formula	method	remark	predicted Tauc bandgap E_g [eV]
amorphous Al50Nb33Hf11Zr6 oxide	ML-r2SCAN with HSE06's shift	a learned potential made the glass; this method failed a lab check	4.40
61.1TiO2-33.7ZrO2-5.3Nb2O5 glass (mol%)	ML-r2SCAN with HSE06's shift	a learned potential made the glass; this method failed a lab check	4.13